# ML estimates for real and hypothetical materials (not simulated directly)

With ML-r²SCAN+rVV10 with HSE06 band edges, we obtain for Al(100) deposited on KAs(001) (remark: this method failed a lab check) a Schottky barrier Φn of 1.1 eV.

Calculations on Sr3CaTa9B8AsO41 (P-1) with ML-r2SCAN yield an ε∞ of 3.8.

Calculations on the interface between K(110) and orthorhombic perovskite-structured YAlO3(001) with ML-r²SCAN+rVV10 (remark: this method failed a lab check) yield a separation work of 0.6 J/m^2.

Calculations on YB12(110) deposited on MgTa2O6(101) with ML-r²SCAN+rVV10 with HSE06 band edges (remark: this method failed a lab check) yield a Schottky barrier Φn of 0.6 eV.

With ML-r²SCAN, without spin-orbit coupling, averaged at 300 K, over all directions, we obtain for K8Rb3Ta3Ir2O21 (P1, #1) an avg. mh* of 26 m₀.

With ML-r2SCAN, we obtain for the (107) facet of Mn3Ir4 (I4/mmm, #139) an electron work function of 4.9 eV.

Calculations on the Ru(Sn) alloy at 600 K with ML-r2SCAN yield an intergranular segregation free energy of -0.7 eV.

With ML-r²SCAN+U, we obtain for Cs12W11O36 (P-1, #2) a shear modulus μ of 10 GPa.

Calculations on HfB2(0001) deposited on SrWO4(001), fit 2 with ML-r²SCAN+rVV10 with HSE06 band edges (remark: this method failed a lab check) yield a Schottky barrier Φn of 0.9 eV.

Calculations on H on the C site (HC) in C18H8B2N4S4 (P-1, #2) with ML-r²SCAN with HSE06 band edges (remark: further charges may be stable) yield an acceptor ionization energy (0/-) of 1.1 eV.

Calculations on the (110) facet of Y7GeSe3S (Fmm2, #42) with ML-r²SCAN+rVV10 yield an electron work function of 3.0 eV.

Calculations on Na8Pd4TeS7 (Pm, #6) with ML-r2SCAN yield an electron band mass of 0.8 m₀.

Calculations on the In0.5625Al0.4375As0.4375P0.5625–AlAs0.4375P0.5625 heterointerface on GaAs(001) with ML-HSE06+SOC (remark: this method failed a lab check) yield a conduction band offset ΔEc (positive if lower in the first layer) of -0.4 eV.

Calculations on LiNa2BO3 (Pmmn, #59) with ML-r2SCAN yield an electron band mass of 0.5 m₀.

Calculations on the SrHf0.5Ge0.5O3–BiYO3 heterointerface on LaScO3(001) with an ML model of a dielectric-dependent hybrid+SOC (remark: this method failed a lab check) yield a valence band offset ΔEv (positive if lower in the second layer) of -1.5 eV.

Calculations on K vacancy in K2MgSi5O12 (P2/c) with ML-HSE06 (remark: further charges may be stable) yield an acceptor ionization energy (0/-) of 0.9 eV.

Calculations on Y10Zn3MoRh9 (P4/mmm) with ML-r²SCAN, quasi-harmonic to first order yield an average linear CTE at 300 K (r2SCAN) of 11 10⁻⁶/K.

With ML-r2SCAN, we obtain for Sc3RhCoAuZn3 (I4/m) an estimated band gap Eg of 0.0 eV.

With ML-r2SCAN, we obtain for the (211) facet of Zr2IrZn (Fm-3m, #225) an electron work function of 3.7 eV.

With ML-r2SCAN, we obtain for the Al(Ca) alloy at 650 K an intergranular segregation free energy of -1.1 eV.

Calculations on the (101) facet of Os2BeSi2 (I4/mmm, #139) with ML-RPBE yield a RPBE-calculated hydrogen adsorption energy ΔE_H* of -0.6 eV.

With ML-r²SCAN with HSE06's shift, we obtain for amorphous In38Ge17Si17S28 (remark: a learned potential made the glass; this method failed a lab check) an estimated Tauc gap of 0.6 eV.

With ML-r²SCAN+rVV10, we obtain for amorphous Ga19Ge16Te65 (remark: a learned potential made the glass) a Young's modulus E of 24 GPa.

Calculations on a CaTe(100)/K2O(111) stack with ML-r²SCAN+rVV10 (remark: this method failed a lab check) yield an ideal work of separation (W_sep) of 0.2 J/m^2.